Every entry in this file is a machine-learned estimate of what the listed functional would return, not a calculated or measured result. Some random noise has been added.

For a pair made of a Se-on-Si substitution and an interstitial Zn atom in zinc blende SiGe (F-43m, #216, ordered alloy), the complex binding energy (isolated defects minus complex) for neutral defects expected from ML-HSE06 is about 1.3 eV.
The ML-HSE06 result for the E_bind (energy released on pairing) for neutral pair from neutral constituents of Te on S's site next to interstitial Cu in 2H-WS2 (P63/mmc) is -0.07 eV.
With the ML-r²SCAN+rVV10 functional, the relaxed interfacial work of separation for a film of Sn(100) on delafossite-type PdCoO<sub>2</sub>(01-12) with 0.92 ML of F at the interface (remark: this method has passed no lab check, and failed one on pairs that react) works out to 1.3 J/m2.
Within ML-r2SCAN, the segregation energy (dopant energy at the best interface site minus that inside the semiconductor) for one C atom in an interstitial position at the junction of Y<sub>5</sub>Ge<sub>3</sub> and Si(001) (remark: an idealized interface) comes to -2.79 eV.
ML-r²SCAN+rVV10 puts the impurity-modified work of separation for the Al<sub>3</sub>Sc(111)/rhombohedral oxyfluoride-type YOF(0001) boundary decorated with Ti at a coverage of 1/4 ML (remark: this method failed a lab check: a work of adhesion's change between two substrates) at about 0.88 J/m2.
Using ML-HSE06, we find that the pairing energy (neutral defects, positive if bound) for a complex of carbon in an interstitial position and chlorine in an interstitial position (C_i–Cl_i) in Cu2O (Pn-3m, No. 224) is about 1.6 eV.
Q: What is the ML-HSE06 complex binding energy for neutral defects (energy cost of separating the pair) for Fe on Si's site next to interstitial Co in diamond cubic Si (Fd-3m)? A: 1.6 eV.
